Predictions of a model fitted to DFT (not calculations):

the (0001) Cd2BaAs2 surface (P-3m1, No. 164) (from the bulk band edges) was studied in ML-r2SCAN+rVV10, where its VBM depth below vacuum equals 4.39 eV.
Zr8ScZnC2N3 (C2) was studied in ML-r2SCAN meta-GGA, where its ωp equals 2.30 eV.